ZrSn2O6 (P42/mnm), (211) surface by ML-r2SCAN meta-GGA → ionization potential 7.25 eV
(0001)-oriented Pb₂Se₃Tl₂ surface (R3̄m) by ML-r²SCAN+rVV10 → ionization potential 3.89 eV
(100)-oriented Fe₂Se₃V surface (P2₁/m) by ML-r2SCAN meta-GGA → ionization potential 5.10 eV
(100)-oriented Al₂MgTe₄ surface (P4/nbm) by ML-r2SCAN meta-GGA → ionization potential 5.93 eV